Estimates for ideal, clean interfaces

When P4/mmm MnPd(001) on Pm-3m BaZrO3(110) is calculated with surrogate r2SCAN+rVV10 (remark: this method failed a lab check: work of separation), the separation work is 1.62 J/m^2.

We ran surrogate r2SCAN+rVV10 on P21/m TiS3(10-1) on Fm-3m CaF2(111) and found that its separation work is 0.33 J/m^2.

When TbAs(100) on top of BaHI(001) is calculated with surrogate r2SCAN+rVV10 (remark: this method failed a lab check: work of separation), the separation work is 0.3 J/m^2.

We ran surrogate r2SCAN+rVV10 on F-43m SiGe(110) on F-43m BeTe(110) and found that its separation work is 1.79 J/m^2.

We ran surrogate r2SCAN+rVV10 on Ta2N(10-10) on top of YCo5(10-10) and found that its separation work is 4.39 J/m^2.

When Y2C3(100) on top of CsPbCl3(100) is calculated with surrogate r2SCAN+rVV10 (remark: this method failed a lab check: work of separation), the separation work is 1.39 J/m^2.

We ran surrogate r2SCAN+rVV10 on BP(110) on top of cubic ZnS(100) and found that its separation work is 1.17 J/m^2.

When Fm-3m Pb(110) on Pmmn Cu3Al(100) is calculated with surrogate r2SCAN+rVV10, the separation work is 1.59 J/m^2.

We ran surrogate r2SCAN+rVV10 on NiAs(10-11) on top of FeB(001) and found that its separation work is 2.78 J/m^2.

When TaSi2(10-10) on top of RbHoSe2(10-14) is calculated with surrogate r2SCAN+rVV10 (remark: this method failed a lab check: work of separation), the separation work is 1.21 J/m^2.

We ran surrogate r2SCAN+rVV10 on Yb(111) on top of SnO2(100) (remark: this method failed a lab check: work of separation) and found that its separation work is 2.92 J/m^2.

When the HfO2(001) (tetragonal zirconia type)/Ni(111) interface is calculated with surrogate r2SCAN+rVV10 (remark: this method failed a lab check: a work of adhesion's change between two substrates), the ideal work of separation (W_sep) is 1.37 J/m^2.

When Cs(100) on top of Lu(10-11) is calculated with surrogate r2SCAN+rVV10, the separation work is 0.59 J/m^2.

When TaB(010) on top of CdCl2(0001) is calculated with surrogate r2SCAN+rVV10 (remark: this method failed a lab check: work of separation), the separation work is 1.54 J/m^2.

When Pm-3m LuPd(111) on I4/mcm Ni2B(110) is calculated with surrogate r2SCAN+rVV10, the separation work is 3.76 J/m^2.

When TaN(11-20) (P-6m2) on top of NbRu(101) is calculated with surrogate r2SCAN+rVV10, the separation work is 4.18 J/m^2.

We ran surrogate r2SCAN+rVV10 on WC(11-20) on top of Sr3BiN(110) (remark: this method failed a lab check: work of separation) and found that its separation work is 1.64 J/m^2.

When Ru5Si3(010) on top of NdOCl(001) is calculated with surrogate r2SCAN+rVV10 (remark: this method failed a lab check: work of separation), the separation work is 0.59 J/m^2.

We ran surrogate r2SCAN+rVV10 on NbB2(10-11) on top of NiB(010) and found that its separation work is 3.15 J/m^2.

We ran surrogate r2SCAN+rVV10 on hexagonal NbN(10-12) on top of Ba2ZnO3(001) (remark: this method failed a lab check: work of separation) and found that its separation work is 2.38 J/m^2.

When Ta4AlC3(0001) on top of HfB2(10-11) is calculated with surrogate r2SCAN+rVV10, the separation work is 4.49 J/m^2.

We ran surrogate r2SCAN+rVV10 on Pm-3m Ti3AlC(111) on I41md TaP(101) and found that its separation work is 3.93 J/m^2.

When the fluorite-structured CoSi2(111)/Al(111) interface is calculated with surrogate r2SCAN+rVV10 (remark: this method has passed no lab check, and failed one on pairs that react), the ideal work of separation (W_sep) is 2.34 J/m^2.

We ran surrogate r2SCAN+rVV10 on CoSi2(110) on top of GaS(0001) (remark: this method failed a lab check: work of separation) and found that its separation work is 0.4 J/m^2.